ML-DFT-r2SCAN gives Bi$_2$Ga$_4$O$_9$ [P2$_1$2$_1$2] (remark: without LO-TO splitting) a maximum zone-center phonon frequency (no LO-TO splitting) of 825 cm⁻¹.
ML-r²SCAN+rVV10 predicts that RaSe2F10 [P6mm] (remark: without LO-TO splitting) has a maximum zone-center phonon frequency (no LO-TO splitting) of 670 cm⁻¹.
ML-DFT-r2SCAN predicts that TaTl6VTe3Se2S3 [R3m] (remark: without LO-TO splitting) has a maximum zone-center phonon frequency (no LO-TO splitting) of 435 cm⁻¹.
ML-r²SCAN0 predicts that Ca$_3$Ga$_4$O$_9$ [P-1] (remark: without LO-TO splitting) has a maximum zone-center phonon frequency (no LO-TO splitting) of 808 cm⁻¹.
ML-r²SCAN+rVV10 gives minyulite (KAl$_2$(PO$_4$)$_2$(OH)·4H$_2$O) (remark: without LO-TO splitting) a maximum zone-center phonon frequency (no LO-TO splitting) of 3697 cm⁻¹.
ML-DFT-r2SCAN predicts that Mg$_8$NbSb$_3$N$_{12}$ [P2] (remark: without LO-TO splitting) has a maximum zone-center phonon frequency (no LO-TO splitting) of 748 cm⁻¹.
ML-r²SCAN+rVV10 gives orthorhombic RuTc3ZnO9F10 [I2_12_12_1] (remark: without LO-TO splitting) a maximum zone-center phonon frequency (no LO-TO splitting) of 1051 cm⁻¹.
ML-DFT-r2SCAN gives TlAl$_3$(SO$_3$)$_2$F$_6$ [P6$_3$mc] (remark: without LO-TO splitting) a maximum zone-center phonon frequency (no LO-TO splitting) of 1179 cm⁻¹.
ML-r²SCAN+U predicts that K10Mn3V4Cr6O36 [I41/amd] (remark: without LO-TO splitting) has a maximum zone-center phonon frequency (no LO-TO splitting) of 1003 cm⁻¹.
ML-DFT-r2SCAN gives Ba$_2$SmMgN$_3$ [P-1] (remark: without LO-TO splitting) a maximum zone-center phonon frequency (no LO-TO splitting) of 581 cm⁻¹.
ML-DFT-r2SCAN predicts that Ba$_3$CaSc$_2$Ta$_2$O$_{12}$ [P1] (remark: without LO-TO splitting) has a maximum zone-center phonon frequency (no LO-TO splitting) of 839 cm⁻¹.
ML-r²SCAN+rVV10 gives ordered Tm$_2$Se$_{1.5}$S$_{1.5}$ [I2$_1$3] (remark: without LO-TO splitting) a maximum zone-center phonon frequency (no LO-TO splitting) of 308 cm⁻¹.
ML-DFT-r2SCAN gives CaFeZn$_4$ [Cmcm] (remark: without LO-TO splitting) a maximum zone-center phonon frequency (no LO-TO splitting) of 248 cm⁻¹.
ML-DFT-r2SCAN gives Ca$_4$MgGe$_2$N$_6$ [Fddd] (remark: without LO-TO splitting) a maximum zone-center phonon frequency (no LO-TO splitting) of 763 cm⁻¹.
ML-r²SCAN+rVV10 predicts that VS$_3$N$_6$O$_3$ [P4$_2$/mbc] (remark: without LO-TO splitting) has a maximum zone-center phonon frequency (no LO-TO splitting) of 1694 cm⁻¹.
ML-r²SCAN+U gives Cd$_4$CuO$_5$ [C2/m] (remark: without LO-TO splitting) a maximum zone-center phonon frequency (no LO-TO splitting) of 480 cm⁻¹.